{"compound": "Lu2HfO4Se", "space_group": "R-3m", "system": "(10-10) surface", "method": "ML-r2SCAN", "IP [eV]": 5.38}